Approximate values: calculated results with some random noise added.

Approximate hybrid DFT (HSE06) puts the pairing energy for Fermi level in the middle of the gap (positive if bound) for a La substitutional on Zr complexed with an Al substitutional on Hf in HZO (HfZrO₄) (Pc, chemically ordered alloy) (remark: Al_Hf–La_Zr can rearrange into a lower defect) at about 0.1 eV.
In this work, the pairing energy for neutral pair from neutral constituents (positive if bound) for Hf on Zr's site next to N on O's site in monoclinic ZrO2 (P21/c) at the approximate hybrid DFT (HSE06) level is -0.6 eV.
Here the (0/3-) thermodynamic transition level above the valence band edge for a Mg substitutional on Ti complexed with an Al substitutional on Ti in anatase titanium dioxide (remark: the host may rearrange around Al_Ti–Mg_Ti(0)) is given by approximate hybrid DFT (HSE06) as about 1.2 eV.
When an In substitutional on Ga complexed with a Fe substitutional on Ga in monoclinic gallium oxide is treated with approximate hybrid DFT (HSE06), the pairing energy for neutral pair from neutral constituents (positive if bound) is about -0.2 eV.
We consider Cl migration by the vacancy mechanism in Ga2O3 (C2/m, β-phase, on O's site, paired with a vacancy of O, charge +1), for which the approximate hybrid DFT (HSE06) maximum E_saddle among steps that move the dopant is about 3.34 eV.
Approximate hybrid DFT (HSE06) pairing energy for neutral pair from neutral constituents (positive if bound) for a Ti substitutional on Si complexed with a F substitutional on C in 4H-silicon carbide (P6₃mc): about 1.67 eV.
Based on approximate r2SCAN+rVV10 with HSE06 band edges, the valence band discontinuity ΔEv (positive if higher in the bottom layer) for the 2D heterostructure HfS₂/WTeS (remark: this method failed a lab check: barrier for holes) is estimated at about 0.63 eV.
Our approximate DFT (r2SCAN) estimate of the upper bound for the barrier height of long-range 3-D migration for Mgᵢ diffusion in zircon-type hafnium silicate (q = +2) is 2.14 eV.
According to approximate hybrid DFT (HSE06), the metastable (2+/+) thermodynamic transition level above the valence band edge for an interstitial H atom complexed with a Ta substitutional on Hf in ferroelectric orthorhombic hafnium oxide equals about 4.4 eV.
The approximate PBE0 value of the pairing energy for (Fᵢ–Hᵢ)•• from Fᵢ• + Hᵢ• (positive if bound) for interstitial F next to interstitial H in InGaZnO4 (P2/m, an ordered alloy) (remark: F_i–H_i(+2) is lower with its parts further apart; the host may rearrange around F_i–H_i(+2); F_i(+1) can rearrange into a lower defect; F_i can rearrange into a lower defect) is about 0.0 eV.
The φBn for ZrIr3 on GaN(000-1) (remark: this method failed its lab check), according to approximate r2SCAN with HSE06 band edges, is 2.32 eV.
In the approximate DFT (r2SCAN) description of the As–vacancy pair moving on the N sublattice in WC-type tantalum nitride, the maximum E_saddle among steps that move the dopant is 4.8 eV.
Within approximate hybrid DFT (HSE06), the pairing energy for (P(N)–Hᵢ)′ from P(N)× + Hᵢ′ (positive if bound) for an interstitial H atom complexed with a P substitutional on N in wurtzite gallium nitride (P6₃mc) comes to about 0.14 eV.
